Machine-learning estimates, not calculations

When tetragonal Co2B (211) on a tetragonal FePd (101) substrate is calculated with ML-estimated r2SCAN+rVV10, the work of separation W_sep is 3.73 J m-2.

We ran ML-estimated r2SCAN+rVV10 on hexagonal Ti (0001) on a hexagonal Zr5Si3 (10-10) substrate and found that its work of separation W_sep is 4.16 J m-2.

We ran ML-estimated r2SCAN+rVV10 on orthorhombic Fe3Al2Si4 (010) on a cubic NiMnSb (110) substrate and found that its work of separation W_sep is 2.59 J m-2.

We ran ML-estimated r2SCAN+rVV10 on orthorhombic Pd3S (001) on a NaCl-type InTe (100) substrate and found that its work of separation W_sep is 1.95 J m-2.

When tetragonal Ir3Si (101) on a hexagonal Ru7B3 (11-20) substrate is calculated with ML-estimated r2SCAN+rVV10, the work of separation W_sep is 4.89 J m-2.

When hexagonal CdS (11-20) on a tetragonal BaO2 (110) substrate is calculated with ML-estimated r2SCAN+rVV10, the work of separation W_sep is 0.45 J m-2.

When Pm-3m Sc3InN(110) on R-3m RbYS2(10-14) is calculated with ML-estimated r2SCAN+rVV10 (remark: this method failed a lab check: work of separation), the work of separation W_sep is 0.98 J m-2.

When cubic CsAu (110) on a cubic Rb2SnCl6 (110) substrate is calculated with ML-estimated r2SCAN+rVV10, the work of separation W_sep is 0.3 J m-2.

When CuAu-type NbIr (100) on a NaCl-type KI (110) substrate is calculated with ML-estimated r2SCAN+rVV10 (remark: this method failed a lab check: work of separation), the work of separation W_sep is 0.91 J m-2.

When orthorhombic Pt3Ge2 (101) on an orthorhombic Ni2Si (100) substrate is calculated with ML-estimated r2SCAN+rVV10, the work of separation W_sep is 3.01 J m-2.

We ran ML-estimated r2SCAN+rVV10 on cubic InP (100) on a PbFCl-type LaSF (001) substrate and found that its work of separation W_sep is 0.89 J m-2.

When Fm-3m Ir2P(111) on R-3m Pt2Te3(0001) is calculated with ML-estimated r2SCAN+rVV10, the work of separation W_sep is 2.02 J m-2.